Machine-learning estimates, not calculations

With ML-estimated r2SCAN+rVV10, we obtain for the interface between Sc(0001) and N-ended ε-TaN-type TaN(11−21) (remark: this method has passed no lab check, and failed one on pairs that react) a work of separation of 4.5 J/m².
Calculations on monoclinic Nb₆C₅(110) covered by bcc Na(110) with ML-estimated r2SCAN+rVV10 yield a work of separation of 1.4 J/m².
Calculations on P-6m2 MoP(10-11) on P63/mmc Tc(0001) with ML-estimated r2SCAN+rVV10 yield a work of separation of 4.4 J/m².
Calculations on tetragonal InGaP₂(112) [zincblende (110)] covered by tetragonal W₅Si₃(110) with ML-estimated r2SCAN+rVV10 (remark: this method failed a lab check: work of separation) yield a work of separation of 2.5 J/m².
With ML-estimated r2SCAN+rVV10, we obtain for tetragonal TeO₂(100) covered by rhombohedral GaF₃(01-12) a work of separation of 0.4 J/m².
Calculations on hexagonal CuAlO₂(11-20) covered by orthorhombic CsCuO(110) with ML-estimated r2SCAN+rVV10 yield a work of separation of 0.5 J/m².
Calculations on B2 TiRe(100) covered by orthorhombic Ru₅Si₃(100) with ML-estimated r2SCAN+rVV10 yield a work of separation of 5.8 J/m².
With ML-estimated r2SCAN+rVV10, we obtain for tetragonal YB₄(001) covered by orthorhombic Nb₅B₆(010) a work of separation of 5.2 J/m².
Calculations on tetragonal YB₄(110) covered by orthorhombic Pt₂Ge₃(100) with ML-estimated r2SCAN+rVV10 yield a work of separation of 3.1 J/m².
Calculations on Pm-3m SrTl(111) on Fm-3m Ba2MgWO6(111) with ML-estimated r2SCAN+rVV10 (remark: this method failed a lab check: work of separation) yield a work of separation of 1.8 J/m².
With ML-estimated r2SCAN+rVV10, we obtain for trigonal Rb₂PtC₂(10-10) covered by orthorhombic Ru₄Si₃(001) (remark: this method failed a lab check: work of separation) a work of separation of 0.6 J/m².
With ML-estimated r2SCAN+rVV10, we obtain for tetragonal MgSiAs₂(100) covered by TaN(10-10) [P-62m] (remark: this method failed a lab check: work of separation) a work of separation of 3 J/m².
With ML-estimated r2SCAN+rVV10, we obtain for delafossite PtCoO₂(0001) covered by orthorhombic Pd₃Te₂(021) a work of separation of 3.7 J/m².
Calculations on orthorhombic Ba₂ZnAs₂(110) covered by cubic SrMg(110) with ML-estimated r2SCAN+rVV10 (remark: this method failed a lab check: work of separation) yield a work of separation of 0.8 J/m².
Calculations on cubic V₃Sn(100) covered by hexagonal Co(10-11) with ML-estimated r2SCAN+rVV10 yield a work of separation of 4 J/m².
Calculations on orthorhombic Sb₂S₃(100) covered by rhombohedral NaInS₂(10-14) with ML-estimated r2SCAN+rVV10 yield a work of separation of 0.3 J/m².
With ML-estimated r2SCAN+rVV10, we obtain for F-43m GaP(110) on R-3m Bi2Te2Se(0001) a work of separation of 0.3 J/m².
Calculations on rhombohedral PdCoO₂(01-12) covered by L12 NbRh₃(110) with ML-estimated r2SCAN+rVV10 yield a work of separation of 3 J/m².
With ML-estimated r2SCAN+rVV10, we obtain for hexagonal HfB₂(11-20) covered by CsCl-type TmTl(100) a work of separation of 3.5 J/m².
With ML-estimated r2SCAN+rVV10, we obtain for cubic LuRh₂(111) covered by β′-NbRu(101) a work of separation of 4.8 J/m².
Calculations on R-3c AlF3(10-14) on Pna21 BiInO3(010) with ML-estimated r2SCAN+rVV10 yield a work of separation of 1.1 J/m².
With ML-estimated r2SCAN+rVV10, we obtain for I4/mcm CoSn2(101) on P4mm BaTiO3(100) (remark: this method failed a lab check: work of separation) a work of separation of 0.8 J/m².
Calculations on antifluorite Li₂O(111) covered by spinel Co₃O₄(111) with ML-estimated r2SCAN+rVV10 yield a work of separation of 1.8 J/m².
Calculations on cubic Ir(100) covered by AlB2-type YSi₂(10-10) with ML-estimated r2SCAN+rVV10 yield a work of separation of 5 J/m².